Output of a DFT surrogate (not first-principles results)

* Sc₃RuC₄/O-terminated diamond(110): ML-r²SCAN with HSE06 band edges (remark: this method failed a lab check) electron barrier 3.6 eV
* HgTa₂S₄ in P1, #1: ML-r²SCAN+rVV10 formation energy -1.0 eV/atom
* SrIr₂As₂ in I4/mmm, #139: ML-r2SCAN formation energy -0.7 eV/atom
* Er₃MgInMo₉ in I4̄2d, #122: ML-r²SCAN, quasi-harmonic to first order mean linear thermal expansion at 300 K by r2SCAN 7 10⁻⁶/K
* CeTh₇O₁₆ in Fm3̄m, #225: ML-r²SCAN+rVV10 bulk modulus 204 GPa
* Nb₂WO₈ in Pmmn, #59, V_Nb migration, ion charge: 2, path: the easiest: ML-r²SCAN on a learned potential's paths migration barrier 2.1 eV
* Zr₂TiPd₉ in P4/mmm, #123: ML-r2SCAN formation energy -0.8 eV/atom
* Al₀.₆₈₇₅Ga₀.₃₁₂₅As₀.₅₆₂₅P₀.₄₃₇₅/Al₀.₂₅Ga₀.₇₅As₀.₅P₀.₅ heterostructure, strained to GaAs (001): ML-HSE06+SOC (remark: this method failed a lab check) electron barrier from the first layer into the second 0.2 eV
* sodium triniobate (NaNb₃O₈) in Ibam, #72: ML-r²SCAN+U hole mass 2.8 m_e
* ZnBeTeS in R3c, #161, temperature: 300: ML-r²SCAN+rVV10 mean lattice thermal conductivity with one isotope of each element at 300 K by the Boltzmann equation in r2SCAN 23 W/(m K)
* AuIrAs in C2/m, neutral As vacancy, As-rich: ML-r2SCAN formation energy 2.4 eV
* RbSr3Cd2N3O10 in Cmcm: ML-r2SCAN mean electron effective mass 4 m_e
* amorphous SiO₂/HfO₂ stack with an oxide layer whose cations are 75% aluminum and 25% carbon: ML-r2SCAN (remark: a learned potential made the glass; this method failed a lab check; the HfO2 is largely crystalline) threshold shift 0.08 V
* Na₄ZnSeS₂(112) in P2₁, #4: ML-r2SCAN surface energy 0.4 J/m2
* Al₀.₂₅Ga₀.₇₅As₀.₆₈₇₅P₀.₃₁₂₅/GaAs₁₋ₓPₓ (x = 0.1875) heterostructure, strained to GaAs₀.₇₅P₀.₂₅ (001): ML-HSE06+SOC (remark: this method failed a lab check) hole barrier from the first layer into the second -0.2 eV
* C₉H₁₃F₂N₃O₄PtS in P1̄, #2: ML-HSE06 estimated band gap 4.0 eV